Q: What does ML-r²SCAN+rVV10 give for the (010) surface of C13H11N3O3 [Pc]?
A: The surface energy σ is 0.1 J m⁻².

Q: What does ML-r2SCAN meta-GGA give for a (40-1)-oriented surface of monoclinic nickel ferrite (NiFe2O4) [#12]?
A: The surface energy σ is 1.3 J m⁻².

Task: estimate the ML-r2SCAN meta-GGA result for a (0001)-oriented surface of hexagonal AlRhZrO5 [#186].
Answer: surface energy σ 1.5 J m⁻²

Task: estimate the ML-r2SCAN meta-GGA result for a (11-23)-oriented surface of rhombohedral LaAu6Ga4 [#166].
Answer: surface energy σ 0.8 J m⁻²